Estimated by a model fitted to DFT

[estimated HSE06] wurtzite BeO, Sc_Be-Y_Be complex (remark: shallow levels aren't counted): E(0/-1) − E_VBM = 8.29 eV
[surrogate HSE06] cubic Y2O3 in Ia-3, In on Y's site next to interstitial Fe (remark: shallow levels aren't counted): energy of the +1/0 transition above the valence band top = 3.78 eV
[ML-predicted HSE06] bixbyite In2O3, Ga on In's site next to interstitial Cu (remark: shallow levels aren't counted): transition level above valence band (+3/+2) = 0.39 eV
[estimated HSE06] zircon, ZrSiO4, nearest-neighbor pair of Sr replacing a Zr atom and a Li atom occupying a Zr site (remark: shallow levels aren't counted): position of the -3/-4 level above the VBM = 2.44 eV
[ML-predicted HSE06] β-Si3N4 in P63/m, O at an interstitial site as a nearest neighbour of one Se atom in place of a host N atom (remark: shallow levels aren't counted): ε(+1/-1) − E_V = 1.67 eV
[estimated HSE06] monoclinic Ga2O3, tin at a gallium site beside molybdenum on the gallium site (remark: shallow levels aren't counted): transition level above valence band (+4/+3) = 1.01 eV
[surrogate HSE06] zinc-blende GaP in F-43m, nearest-neighbor pair of substitutional tantalum on the gallium sublattice and silicon substituting for gallium (remark: shallow levels aren't counted): ε(+3/+2) referenced to the valence band edge = 0.45 eV
[ML-estimated HSE06] rhombohedral LaAlO3, first-neighbour pair formed by a single Be atom replacing Al and substitutional N on the O site (remark: shallow levels aren't counted): transition level for +3/+2 relative to the VBM = 1.08 eV
[surrogate HSE06] 4H-SiC, Ti on the Si site next to vanadium on the Si site (remark: shallow levels aren't counted): (0/−1) acceptor level above the valence band = 1.99 eV
[surrogate HSE06] cubic BN, nearest-neighbour pair of the H interstitial and W at a site normally held by B (remark: shallow levels aren't counted): energy of the 0/-1 transition above the valence band top = 5.33 eV
[estimated HSE06] diamond cubic Si in Fd-3m, Se on Si's site next to interstitial vanadium (V, which isn't a vacancy) (remark: shallow levels aren't counted): (2+/1+) CTL above the VBM = 0.12 eV
[ML-estimated HSE06] wurtzite ZnO, C on O's site next to interstitial H (remark: shallow levels aren't counted): energy of the +5/+3 transition above the valence band top = 0.02 eV
[ML-predicted HSE06] wurtzite GaN, vacancy of N next to interstitial Be (remark: shallow levels aren't counted): E(+3/+1) − E_VBM = 1.56 eV
[ML-HSE06] monoclinic HfO2, Ta at a Hf site beside Re on the Hf site (remark: shallow levels aren't counted): ε(0/-1) above the valence band maximum = 4.75 eV
[ML-estimated HSE06] alpha-Al2O3 in R-3c, Mn at an Al site next to Se at an O site (remark: shallow levels aren't counted): energy of the +1/0 transition above the valence band top = 2.39 eV
[ML-HSE06] alpha-quartz SiO2 in P3221, substitutional boron on the silicon sublattice next to interstitial oxygen (remark: shallow levels aren't counted): ε(0/-1) above the valence band maximum = 3.25 eV
[estimated HSE06] diamond-cubic Ge in Fd-3m, nearest-neighbor pair of a F interstitial and O at a Ge site (remark: shallow levels aren't counted): +1/-1 ionization level above the VBM = 0.63 eV
[surrogate HSE06] bulk 2H-MoS2, Ta_Mo substitutional defect in the first coordination shell of Ta occupying one Mo site (remark: shallow levels aren't counted): transition level above valence band (-1/-2) = 0.36 eV
[ML-HSE06] zinc-blende ZnS, one Ga atom in place of a host Zn atom paired with C at an interstitial site at nearest-neighbour distance (remark: shallow levels aren't counted): +1/0 level relative to the VBM = 1.86 eV
[ML-predicted HSE06] zinc-blende InP, Ga substituting for In paired with a single Ga atom replacing P at nearest-neighbour distance (remark: shallow levels aren't counted): ε(+1/0) above the valence band maximum = 0.56 eV
[ML-HSE06] HfZrO4 in Pc, S on the O sublattice and substitutional C on the Zr site side by side, an ordered alloy (remark: shallow levels aren't counted): thermodynamic +6/+4 level above the valence band = 1.14 eV
[estimated HSE06] zinc-blende BAs, interstitial Mn next to interstitial Mn (remark: shallow levels aren't counted): transition level above valence band (+1/0) = 1.19 eV
[ML-predicted HSE06 hybrid DFT] CuAu-I ordered InGaAs₂, substitutional aluminum on the gallium site complexed with an interstitial vanadium atom, ordered alloy structure (remark: shallow levels aren't counted): trap level Et − Ev (2+/+) = 0.32 eV
[ML-estimated HSE06] tetragonal SnO, Cd-on-Sn substitution immediately neighbouring Y occupying one Sn site (remark: shallow levels aren't counted): ε(+1/-1) − E_V = 0.2 eV